ML-r²SCAN+rVV10 with HSE06 band edges gives a F monovacancy in Al(SO4)F (No. 2) (under the most favorable growth conditions for the defect) (remark: further charges may be stable) a defect formation energy E^f for a mid-gap Fermi level of 1.52 eV. an ML model of the study of a defect (r²SCAN, against HSE06's band edges) gives a H interstitial defect in HgS (No. 216) (remark: further charges may be stable) a defect formation energy E_f (EF at midgap, most favorable chemical potentials) of 0.38 eV. ML-r²SCAN+rVV10 with HSE06 band edges predicts that Li substituting for Zn in ZnAlSbTe (No. 160) (under the most favorable growth conditions for the defect) (remark: further charges may be stable) has a defect formation energy E^f for a mid-gap Fermi level of 0.11 eV. ML-r²SCAN+rVV10 with HSE06 band edges predicts that Mg substituting for Cu in Cu2HgSiTe3Se (No. 8) (under the most favorable growth conditions for the defect) (remark: further charges may be stable) has a defect formation energy E^f for a mid-gap Fermi level of 0.91 eV. ML-r²SCAN with HSE06 band edges gives N substituting for O in Sc3Ga5O12 (No. 230) (under the most favorable growth conditions for the defect) (remark: further charges may be stable) a defect formation energy E^f for a mid-gap Fermi level of 2.31 eV. ML-r²SCAN with HSE06 band edges gives Ba substituting for O in BiInO3 (No. 33) (under the most favorable growth conditions for the defect) (remark: further charges may be stable) a defect formation energy E^f for a mid-gap Fermi level of 5.49 eV. an ML model of the study of a defect (r²SCAN, against HSE06's band edges) gives Ti on Ta's site in Li7TaO6 (R3) (remark: further charges may be stable) a defect formation energy E_f (EF at midgap, most favorable chemical potentials) of -0.25 eV. ML-r²SCAN with HSE06 band edges predicts that the O self-interstitial in Cd3TeO6 (No. 14) (under the most favorable growth conditions for the defect) (remark: further charges may be stable) has a defect formation energy E^f for a mid-gap Fermi level of 2.82 eV. an ML model of the study of a defect (r²SCAN, against HSE06's band edges) predicts that interstitial Cu in FeGeSi30 (P1) (remark: further charges may be stable) has a defect formation energy E_f (EF at midgap, most favorable chemical potentials) of 0.96 eV. ML-r²SCAN with HSE06 band edges predicts that a P monovacancy in RuP2 (No. 15) (under the most favorable growth conditions for the defect) (remark: further charges may be stable) has a defect formation energy E^f for a mid-gap Fermi level of 2.97 eV. ML-r²SCAN+rVV10 with HSE06 band edges predicts that a Te antisite on the Zn site in ZnIn2Te4 (No. 82) (under the most favorable growth conditions for the defect) (remark: further charges may be stable) has a defect formation energy E^f for a mid-gap Fermi level of 1.33 eV. ML-r²SCAN with HSE06 band edges gives Fe on Sn's site in In2SnO5 (Cmcm) (in the growth that favours it most) (remark: further charges may be stable) a defect formation energy E^f for a mid-gap Fermi level of 1.09 eV. ML-r²SCAN with HSE06 band edges gives the Ir self-interstitial in Ir2Se3 (No. 167) (under the most favorable growth conditions for the defect) (remark: further charges may be stable) a defect formation energy E^f for a mid-gap Fermi level of 3.96 eV. an ML model of the study of a defect (r²SCAN, against HSE06's band edges) predicts that Ga substituting for Si in Si19Te8 (No. 161) (remark: further charges may be stable) has a defect formation energy E_f (EF at midgap, most favorable chemical potentials) of 0.41 eV. an ML model of the study of a defect (r²SCAN, against HSE06's band edges) predicts that a Cl interstitial defect in Al2Ge2O7 (No. 15) (remark: further charges may be stable) has a defect formation energy E_f (EF at midgap, most favorable chemical potentials) of 3.24 eV. ML-r²SCAN+rVV10 with HSE06 band edges predicts that Al substituting for Be in Ba3BeSi2Hg2S10 (No. 12) (under the most favorable growth conditions for the defect) (remark: further charges may be stable) has a defect formation energy E^f for a mid-gap Fermi level of 0.10 eV. ML-r²SCAN with HSE06 band edges predicts that interstitial H in Ca2Al2O5 (Fmmm) (in the growth that favours it most) (remark: further charges may be stable) has a defect formation energy E^f for a mid-gap Fermi level of 1.38 eV. an ML model of the study of a defect (r²SCAN+rVV10, against HSE06's band edges, with one trapped carrier's self-interaction removed) gives Al substituting for Zn in ZnSe (No. 216) (remark: further charges may be stable) a defect formation energy E_f (EF at midgap, most favorable chemical potentials) of -0.27 eV. an ML model of the study of a defect (r²SCAN, against HSE06's band edges) gives Li substituting for Hg in K3Hg2Ge2AsP14 (No. 12) (remark: further charges may be stable) a defect formation energy E_f (EF at midgap, most favorable chemical potentials) of 0.44 eV. ML-r²SCAN with HSE06 band edges gives the S self-interstitial in NaY3SiS7 (No. 9) (under the most favorable growth conditions for the defect) (remark: further charges may be stable) a defect formation energy E^f for a mid-gap Fermi level of 1.33 eV. ML-r²SCAN with HSE06 band edges gives the O self-interstitial in SrMg3(CO3)4 (No. 155) (under the most favorable growth conditions for the defect) (remark: further charges may be stable) a defect formation energy E^f for a mid-gap Fermi level of 1.95 eV. ML-r²SCAN with HSE06 band edges predicts that a H interstitial defect in LaAsO4 (No. 15) (under the most favorable growth conditions for the defect) (remark: further charges may be stable) has a defect formation energy E^f for a mid-gap Fermi level of 0.78 eV. ML-r²SCAN+rVV10 with HSE06 band edges predicts that a Cs monovacancy in CsSmSiSe4 (No. 19) (under the most favorable growth conditions for the defect) (remark: further charges may be stable) has a defect formation energy E^f for a mid-gap Fermi level of -0.02 eV. an ML model of the study of a defect (r²SCAN, against HSE06's band edges, with one trapped carrier's self-interaction removed) gives Al on N's site in Ca8ZnN6 (P63/mcm) (remark: further charges may be stable) a defect formation energy E_f (EF at midgap, most favorable chemical potentials) of 3.87 eV. ML-r²SCAN+rVV10 with HSE06 band edges gives C substituting for Se in GaSe (No. 160) (under the most favorable growth conditions for the defect) (remark: further charges may be stable) a defect formation energy E^f for a mid-gap Fermi level of 2.49 eV. an ML model of the study of a defect (r²SCAN, against HSE06's band edges) gives Ta substituting for Ti in TiO2 (No. 61) (remark: further charges may be stable) a defect formation energy E_f (EF at midgap, most favorable chemical potentials) of -1.41 eV. ML-r²SCAN+rVV10 with HSE06 band edges gives an In monovacancy in Ag2In2TeS3 (No. 5) (under the most favorable growth conditions for the defect) (remark: further charges may be stable) a defect formation energy E^f for a mid-gap Fermi level of 2.42 eV. ML-r²SCAN with HSE06 band edges predicts that Na substituting for Ba in Ba4Hf3TiO12 (No. 229) (under the most favorable growth conditions for the defect) (remark: further charges may be stable) has a defect formation energy E^f for a mid-gap Fermi level of 0.25 eV. ML-r²SCAN with HSE06 band edges gives Rh substituting for K in K8As2Te (No. 12) (under the most favorable growth conditions for the defect) (remark: further charges may be stable) a defect formation energy E^f for a mid-gap Fermi level of 1.78 eV. ML-r²SCAN+rVV10 with HSE06 band edges gives Sb on Te's site in AcSb3Te6 (R-3m) (in the growth that favours it most) (remark: further charges may be stable) a defect formation energy E^f for a mid-gap Fermi level of 0.38 eV. ML-r²SCAN with HSE06 band edges gives an O monovacancy in BaMg(CO3)2 (No. 11) (under the most favorable growth conditions for the defect) (remark: further charges may be stable) a defect formation energy E^f for a mid-gap Fermi level of 2.25 eV. an ML model of the study of a defect (r²SCAN+rVV10, against HSE06's band edges) predicts that a H interstitial defect in AuAlTe2 (No. 122) (remark: further charges may be stable) has a defect formation energy E_f (EF at midgap, most favorable chemical potentials) of 1.54 eV.